Estimated by a model fitted to DFT

crystal	theory	remark	work of separation [J/m²]
Sc5Si3 (0001) [P63/mcm] covered by PtIn2 (111) [Fm-3m]	ML-r²SCAN+rVV10	-	2.35
Nb (110)–Al2SiO5 (101) interface	ML-r²SCAN+rVV10	this method failed a lab check: a work of adhesion's change between two substrates	1.59
PtF4 (110) [Fdd2] covered by ZrIr3 (100) [Pm-3m]	ML-r²SCAN+rVV10	this method failed a lab check: work of separation	4.13
P4/mcc NbTe4(110) on Pmmm KAuO2(011)	ML-r²SCAN+rVV10	this method failed a lab check: work of separation	0.29
HfIr3 (111) [Pm-3m] covered by Co2FeAl (100) [Fm-3m]	ML-r²SCAN+rVV10	-	4.53
HfTe2 (0001) [P-3m1] covered by Ir2Si (001) [Pnma]	ML-r²SCAN+rVV10	-	0.96
Yb (111) [Fm-3m] covered by VRh3 (111) [Pm-3m]	ML-r²SCAN+rVV10	-	3.22
TaSi2 (10-11) [P6422] covered by PrCd (111) [Pm-3m]	ML-r²SCAN+rVV10	-	2.78